ML-r²SCAN+rVV10 gives a tetragonal Cu2ZnSnSe4(100)/orthorhombic RuP2(101) stack (remark: this method failed a lab check) a work of separation W_sep of 1.55 J m-2.

ML-r²SCAN with HSE06's shift predicts that amorphous Ge43S14Te43 (remark: a learned potential made the glass; this method failed a lab check) has an estimated Tauc optical gap of 0.50 eV.

ML-r²SCAN+rVV10 gives Li2PTeSe4 in #1 a bulk modulus of 20.5 GPa.

ML-HSE06 on a learned potential's paths gives oxygen diffusing interstitially in K3AsO3 in #198 (ion charge: -2, path: the easiest) a migration energy barrier of 0.62 eV.

ML-r²SCAN+rVV10 predicts that C3H7NO in #2 has an estimated electronic band gap of 5.15 eV.

ML-r²SCAN gives SrCN2 in #194 (remark: without LO-TO splitting) a top zone-centre optical mode of 2140 cm-1.

ML-HSE predicts that amorphous Si74Y21Ti5 oxide (remark: a learned potential made the glass) has an estimated gap with tail states of 5.06 eV.

ML-r²SCAN predicts that BeMg2(PO4)2 in P-1 (remark: without LO-TO splitting) has a top zone-centre optical mode of 1188 cm-1.

ML-r²SCAN predicts that Zn5In in #12 (remark: without LO-TO splitting) has a top zone-centre optical mode of 191 cm-1.

ML-r²SCAN predicts that ZrMoN in #189 has a room-temperature resistivity of 33.1 micro-ohm cm.

ML-r²SCAN predicts that Hg in hcp Co at 750 K has a free energy of grain boundary segregation of -0.62 eV.

ML-r²SCAN+rVV10 gives amorphous Sb22Te42Se36 (remark: a learned potential made the glass) a ρ of 5.47 g cm⁻³.